The numbers that follow are not calculations or measurements: all are machine-learned estimates of what the specified method would give. Some random noise has been added.

The value we adopt for the ML-estimated HSE06 complex binding energy (sum of the two neutral formation energies minus that of the neutral pair) of Cu occupying one Ge site immediately neighbouring interstitial vanadium in SiGe, ordered as zinc blende (the real alloy is random) is 1.9 eV.
Using ML-estimated HSE06, we find that the binding energy for the Li interstitial next to a single Se atom replacing O in anatase TiO2 (remark: all defects neutral) is -0.2 eV.
In ML-estimated r2SCAN, the minimum segregation energy (interface minus semiconductor interior, at the most favourable site) associated with substitutional N on the Ge site at the PdIn/Ge(001) interface (remark: an idealized interface) is about -1.35 eV.
The ML-estimated r2SCAN+rVV10 result for the relaxed separation work of a film of Mo(110) on A-type sesquioxide-type La2O3(0001) with a sheet density of 5.6e14 C atoms per cm² at the interface (remark: this method failed a lab check: a work of adhesion's change between two substrates) is 1.7 J/m2.
